Surrogate-model predictions

monoclinic HfO2 (P21/c, monoclinic), Sc–Fe complex (Sc_Hf–Fe_Hf) by ML-HSE06 (remark: shallow levels aren't counted) → E(-1/-2) - E_VBM 1.41 eV
β-Ga2O3 (C2/m, monoclinic), Be–Te complex (Be_i–Te_O) by surrogate HSE06 (remark: shallow levels aren't counted) → E(+2/0) - E_VBM 3.97 eV
quartz (SiO2) (P3221, trigonal), Nb–B complex (Nb_Si–B_Si) by ML-HSE06 (remark: shallow levels aren't counted) → E(+1/0) - E_VBM 0.81 eV
4H-SiC, Na–Sc complex (Na_i–Sc_Si) by ML-HSE06 (remark: shallow levels aren't counted) → E(+1/0) - E_VBM 0.13 eV